Values estimated by a neural network for real and hypothetical materials (not first-principles results)

With ML-r2SCAN+D3, we obtain for amorphous Sb18Si13Te65Se4 (remark: a learned potential made the glass) a predicted gap without tail states of 1.10 eV.